Surrogate-model predictions

P-6m2 TaN(10-10) deposited on Fd-3m C(111); estimated r²SCAN+rVV10 (remark: this method failed a lab check: work of separation); work of separation: 3.1 J/m²
Pm-3m RbAu(110) deposited on Ia-3 La₂O₃(110); estimated r²SCAN+rVV10; work of separation: 0.9 J/m²